triclinic CdCl4Ga (No. 2) / ML-r2SCAN+rVV10 / electron effective mass: 0.81 m_0
rhombohedral AsIn3MgSe4 (No. 160) / ML-r2SCAN+rVV10 / static dielectric constant: 9.5
rhombohedral calcium monophosphide (CaP) (No. 155), (0001) slab / ML-r2SCAN / E_surf: 0.91 J/m²
Cu3TaS4(110) (P-43m) on TiS2(0001) (P-3m1) / ML-r2SCAN+rVV10 with HSE06 band edges / VBO (film − the substrate): -0.11 eV